the ZrSiS/single-layer Bi2Te3 junction was studied in ML-r2SCAN+rVV10 with HSE06 band edges (remark: this method failed a lab check), where its n-type Schottky barrier height equals -0.26 eV. Within ML-r2SCAN+rVV10 with HSE06 band edges, Fm-3m PbTe(100) on I-42d AgAlTe2(110) is found to have a valence-band edge of PbTe above that of AgAlTe2 of 0.11 eV.